Within ML-DFT-r2SCAN, Ni2TlP (Pnma, #62) is found to have a bulk modulus B of 96 GPa.
Within ML-DFT-r2SCAN, VSrBaAsO7 (P3_1, #144) is found to have a m_e* of 6.7 m₀.
amorphous Si76Sb24 oxide was studied in ML-r2SCAN+rVV10 (remark: a learned potential made the glass), where its mass density (ρ) equals 3.03 g/cm³.
A neutral Se vacancy defect in Se3Ag4Sn4 (Immm, #71) (selenium-rich environment) was studied in ML-DFT-r2SCAN, where its defect formation energy equals 1.73 eV.